Ba3Zr2GeO9 [P-3m1] was studied in ML-DFT-r2SCAN, where its DOS-weighted average phonon frequency ωav equals 304 cm-1. K₆MnRu₂O₁₂N₂ [P3̄m1] was studied in ML-DFT-r2SCAN, where its DOS-weighted average phonon frequency ωav equals 348 cm-1. Li₃Gd₇In₈Bi₂ [I2₁2₁2₁] was studied in ML-r2SCAN+rVV10, where its DOS-weighted average phonon frequency ωav equals 123 cm-1. Y3GaO6 [Cmc21] was studied in ML-DFT-r2SCAN, where its DOS-weighted average phonon frequency ωav equals 339 cm-1. ZrPd₂Si₂ [I4/mmm] was studied in ML-DFT-r2SCAN, where its DOS-weighted average phonon frequency ωav equals 210 cm-1. SrCa₂MnV₂N₆ [P2₁] was studied in ML-DFT-r2SCAN, where its DOS-weighted average phonon frequency ωav equals 356 cm-1. Within ML-DFT-r2SCAN, Pt₃Zn₇ [I4₁/amd] is found to have a DOS-weighted average phonon frequency ωav of 133 cm-1. Within ML-DFT-r2SCAN, Ta₈FeSn₂Ru [Cmce] is found to have a DOS-weighted average phonon frequency ωav of 145 cm-1. Ag₂HgGeTe₄ [I4̄2m] was studied in ML-r2SCAN+rVV10, where its DOS-weighted average phonon frequency ωav equals 104 cm-1. Nd(OH)₂Br [P2₁/m] was studied in ML-r2SCAN+rVV10, where its DOS-weighted average phonon frequency ωav equals 719 cm-1. Y2Pt2O7 [Fd-3m] was studied in ML-DFT-r2SCAN, where its DOS-weighted average phonon frequency ωav equals 378 cm-1. LaAg₁₃ [Fm3̄c] was studied in ML-DFT-r2SCAN, where its DOS-weighted average phonon frequency ωav equals 101 cm-1.